# Estimates from a network trained on simulations for possibly hypothetical materials (not calculations)

[ML-r2SCAN+rVV10 with HSE06 band edges] palladium disulfide monolayer contacted by antimony(0001) (remark: this method failed a lab check): Schottky barrier height for electrons = 0.5 eV
[ML-r2SCAN+rVV10] amorphous C0.47N0.29Si0.24 (density 2.787 g/cm³) (remark: a learned potential made the glass): Young's modulus of elasticity = 266 GPa